Neural-network predictions (not calculations):

* KS$_{2}$O$_{3}$ (potassium tetrathionate) [No. 9], H$_{i}$ center: ML-HSE (remark: further charges may be stable) acceptor ionization energy (0/−) 2.64 eV
* a-SiO$_{2}$ covered by AlRh: ML-r²SCAN (remark: a learned potential made the glass) work of separation W$_{sep}$ without relaxation 0.68 J m⁻²